Machine-learning estimates, not calculations

According to ML-r²SCAN+rVV10, an Al(100)/Li2AgSb(100) stack (remark: this method failed a lab check: work of separation) has a work of separation W_sep of 1.24 J m⁻². According to ML-r²SCAN+rVV10, Cmcm Hf3AlN(001) on Fm-3m CoSi2(111) has a work of separation W_sep of 3.23 J m⁻². At the ML-r²SCAN+rVV10 level, a PdTe2(0001)/BaTe(100) stack (remark: this method failed a lab check: work of separation) shows a work of separation W_sep of 0.49 J m⁻². At the ML-r²SCAN+rVV10 level, a ThO2(110)/FeSe2(101) stack shows a work of separation W_sep of 0.58 J m⁻². At the ML-r²SCAN+rVV10 level, P4/mbm Ta3B2(100) on R-3m CaGa2As2(10-14) (remark: this method failed a lab check: work of separation) shows a work of separation W_sep of 1.87 J m⁻². At the ML-r²SCAN+rVV10 level, Pbam Bi2Al4O9(001) on P21/m HfSe3(101) shows a work of separation W_sep of 0.28 J m⁻². At the ML-r²SCAN+rVV10 level, K(110) on NiGe(111) (MnP structure) (remark: this method has passed no lab check, and failed one on pairs that react) shows a work of separation W_sep of 1.2 J m⁻². At the ML-r²SCAN+rVV10 level, a Ti3InN(110)/CoSi2(110) stack shows a work of separation W_sep of 4.07 J m⁻². At the ML-r²SCAN+rVV10 level, a tetragonal MoO2(101)/YZn(111) stack shows a work of separation W_sep of 3.01 J m⁻². According to ML-r²SCAN+rVV10, Cmm2 V2MoO8(010) on I41/a SrWO4(001) has a work of separation W_sep of 0.77 J m⁻². At the ML-r²SCAN+rVV10 level, P63/mcm Zr5Al3C(10-10) on Ibam SiS2(010) (remark: this method failed a lab check: work of separation) shows a work of separation W_sep of 1.61 J m⁻². At the ML-r²SCAN+rVV10 level, a monoclinic MoO2(100)/CoSi2(111) stack shows a work of separation W_sep of 1.7 J m⁻². According to ML-r²SCAN+rVV10, a Lu(10-10)/NaYS2(0001) stack (remark: this method failed a lab check: work of separation) has a work of separation W_sep of 0.85 J m⁻². According to ML-r²SCAN+rVV10, Pm-3m BaMoO3(110) on Pm-3m FeRh(110) has a work of separation W_sep of 1.96 J m⁻². At the ML-r²SCAN+rVV10 level, a SrPd2(100)/CuRhO2(11-20) stack (remark: this method failed a lab check: work of separation) shows a work of separation W_sep of 2.88 J m⁻². According to ML-r²SCAN+rVV10, a NbSe3(10-1)/Be(0001) stack has a work of separation W_sep of 0.3 J m⁻². At the ML-r²SCAN+rVV10 level, a CaF2(110)/ZrGeTe4(010) stack shows a work of separation W_sep of 0.21 J m⁻². At the ML-r²SCAN+rVV10 level, the Mo2C(101)/Ir(001) interface (remark: this method has passed no lab check, and failed one on pairs that react) shows a work of separation W_sep of 5.05 J m⁻². According to ML-r²SCAN+rVV10, a ScPO4(110)/MgTiO3(01-12) stack has a work of separation W_sep of 0.91 J m⁻². According to ML-r²SCAN+rVV10, P4/nmm NaMgAs(001) on P63mc BeO(10-10) has a work of separation W_sep of 0.74 J m⁻². According to ML-r²SCAN+rVV10, a Mg2SiO4(101)/Li3PO4(101) stack has a work of separation W_sep of 1.66 J m⁻². At the ML-r²SCAN+rVV10 level, a LaRu2(100)/TiSb2(101) stack shows a work of separation W_sep of 2.72 J m⁻². At the ML-r²SCAN+rVV10 level, P42/mnm MoO2(001) on I4/mmm Cs2HgO2(001) (remark: this method failed a lab check: work of separation) shows a work of separation W_sep of 0.47 J m⁻². According to ML-r²SCAN+rVV10, a HoRh(110)/CuBSe2(110) stack (remark: this method failed a lab check: work of separation) has a work of separation W_sep of 1.74 J m⁻².